Calculated results with some random noise added

Calculations on Sn migration by the interstitial mechanism in HfO2 in P21/c (monoclinic, charge +4) with approximate r²SCAN yield a migration barrier (within the (-1 0 2) plane) of 2.41 eV. With approximate r²SCAN, we obtain for O-vacancy-assisted migration of O-site F in corundum Al₂O₃ in R3̄c, No. 167 (triply positive) (remark: The guest and the vacancy have formal charges of one sign, so they may repel, and be kept together only by the definition) a migration barrier (in all three dimensions) of 1.5 eV. Calculations on migration of the Ge interstitial in 3C-SiC in F4̄3m, No. 216 (net charge +4) with approximate HSE yield a migration barrier (in all three dimensions) of 4.44 eV. Calculations on Ta migration by the interstitial mechanism in GeO2 in P42/mnm (rutile, charge +3) with approximate HSE yield a migration barrier (along [0 0 1]) of 3.29 eV. Calculations on Cd-vacancy-assisted migration of Cd-site Si in zinc blende CdTe in F4̄3m, No. 216 (net charge 0) with approximate HSE yield a migration barrier (in all three dimensions) of 2.35 eV. With approximate HSE, we obtain for migration of the Ru interstitial in tetragonal SrTiO₃ in I4/mcm, No. 140 (singly positive, unpaired electrons: 1) (remark: The search reached its limit of time before it had tried every likely hop, so a lower path is likelier than usual; The lowest form's or the saddle's largest moves, in the smaller cell and then in HSE06, add up to over 0.8 Å, so HSE06's value is less sure) a migration barrier (in all three dimensions) of 1.9 eV. Calculations on O-vacancy-assisted migration of O-site Cl in wurtzite BeO in P6₃mc, No. 186 (singly positive) with approximate r²SCAN (remark: At the highest saddle the closed shell isn't the lowest electronic state) yield a migration barrier (within the (0 0 1) plane) of 5.13 eV. Calculations on migration of the Cr interstitial in zinc blende InP in F4̄3m, No. 216 (singly positive, unpaired electrons: 5) with approximate r²SCAN yield a migration barrier (in all three dimensions) of 0.74 eV. Calculations on migration of the B interstitial in orthorhombic Si₂N₂O in Cmc2₁, No. 36 (triply positive) with approximate r²SCAN yield a migration barrier (along [0 0 1]) of 1.23 eV. With approximate HSE, we obtain for migration of the Na interstitial in anatase TiO₂ in I4₁/amd, No. 141 (singly positive) a migration barrier (in all three dimensions) of 0.48 eV. With approximate r²SCAN, we obtain for migration of the Sn interstitial in monoclinic ZrO₂ in P2₁/c, No. 14 (net charge 0) a migration barrier (along [1 0 1]) of 1.8 eV. Calculations on Si migration by the vacancy mechanism in GaAs in F-43m (zinc-blende, on Ga's site, paired with a vacancy of Ga, charge -2) with approximate r²SCAN yield a migration barrier (in all three dimensions) of 2.65 eV. Calculations on Na migration by the interstitial mechanism in La2O3 in P-3m1 (hexagonal, charge +1) with approximate HSE yield a migration barrier (within the (0 0 1) plane) of 1.76 eV. Calculations on F migration by the interstitial mechanism in GaN in P63mc (wurtzite, charge -1) with approximate r²SCAN yield a migration barrier (along [0 0 1]) of 2.3 eV. With approximate r²SCAN, we obtain for migration of the As interstitial in zinc blende BN in F4̄3m, No. 216 (net charge +5) (remark: In r2SCAN a form with the displaced host atom further from the guest, or the host further rearranged, lies up to 1.0 eV below the lowest compact form) a migration barrier (in all three dimensions) of 6.94 eV. With approximate HSE, we obtain for migration of the Cl interstitial in zinc blende ZnS in F4̄3m, No. 216 (singly positive) a migration barrier (in all three dimensions) of 0.74 eV. With approximate r²SCAN, we obtain for Mo migration by the vacancy mechanism in Ti in P63/mmc (hcp, on Ti's site, paired with a vacancy of Ti) a migration barrier (in all three dimensions) of 0.74 eV. Calculations on migration of the N interstitial in zinc blende GaP in F4̄3m, No. 216 (net charge 0, unpaired electrons: 1) with approximate HSE yield a migration barrier (in all three dimensions) of 1.48 eV. Calculations on Co migration by the interstitial mechanism in Ge in Fd-3m (diamond-cubic, charge +1, unpaired electrons: 2) with approximate r²SCAN (remark: The search reached its limit of time before it had tried every likely hop, so a lower path is likelier than usual) yield a migration barrier (in all three dimensions) of 0.44 eV. With approximate r²SCAN, we obtain for Te-vacancy-assisted migration of Te-site Se in zinc blende ZnTe in F4̄3m, No. 216 (doubly positive) a migration barrier (in all three dimensions) of 1.98 eV. With approximate r²SCAN, we obtain for migration of the C interstitial in fluorite-type NiSi₂ in Fm3̄m, No. 225 a migration barrier (in all three dimensions) of 0.62 eV. With approximate r²SCAN, we obtain for Si-vacancy-assisted migration of Si-site Ga in diamond-cubic Si in Fd3̄m, No. 227 (singly negative, unpaired electrons: 2) a migration barrier (in all three dimensions) of 1.08 eV. With approximate r²SCAN, we obtain for Ni-vacancy-assisted migration of Ni-site Zn in orthorhombic NiSi in Pnma, No. 62 a migration barrier (along [0 1 0]) of 2.38 eV. Calculations on Al-vacancy-assisted migration of Al-site Zr in wurtzite AlN in P6₃mc, No. 186 (doubly negative) with approximate r²SCAN yield a migration barrier (in all three dimensions) of 3.08 eV. Calculations on migration of the Pd interstitial in α-quartz SiO₂ in P3₂21, No. 154 (singly positive, unpaired electrons: 1) with approximate r²SCAN yield a migration barrier (along [0 0 1]) of 0.63 eV.